Estimates, from a fitted model

Columns: ML-estimated band-gap energy [electron-volts]; ML-estimated melting point T_m [kelvins]; ML-estimated Debye temperature [K]; ML-estimated heat of formation [eV/atom]
Ca0.04Sc0.96N 1.3, 3100, 823, -2.12
HgTe2Se2F10 3.6, 610, 182, -1.74
NaY(Mo2O5)2 1.2, 1700, 468, -2.39
K0.75Na0.25AsSe2 1.9, 700, 166, -0.65
RbEuBr3 3.0, 960, 141, -2.26
BiEu0.05Gd0.95O3 3.0, 1700, 297, -2.53
Cu2.85Tl0.15NaSn2O6 2.2, 1400, 368, -1.39
Nd(InO2)3 3.2, 2200, 401, -2.38
Y4P3Cl3O12 7.1, 1700, 442, -3.26
CrCuSe4 0.52, 1000, 255, -0.42
NaAl(PS3)2 3.3, 840, 251, -0.81
Tl2AlSbSe4 1.5, 850, 138, -0.55
CeEr0.9Y0.1S3 1.4, 1900, 285, -2.38
GaDyS2.34Se0.66 2.5, 1400, 254, -1.60
Ba0.72Sr0.28Si2 1.2, 1500, 317, -0.46
Fe7Si0.8Ge0.2O10 (space group P21/m) 1.7, 1600, 489, -1.81
TlDyS1.2Se0.8 1.7, 1500, 193, -1.60
Li3BiO4 2.9, 1300, 415, -1.74
HTaO3 4.1, 1400, 491, -2.47
Ga2CuTe0.07S3.43 2.4, 1400, 331, -0.82
Sc0.15Sr2.85CdIr2O9 (space group C2/c) 0.42, 1600, 337, -1.99
Sr0.08Ba1.92Y2Mn4O11.08 1.4, 2000, 449, -2.81
Rb2Se8ZnZr3 (space group P2_12_12_1) 1.4, 1300, 191, -1.48
Fe0.1Ni0.9O 3.7, 1900, 585, -1.30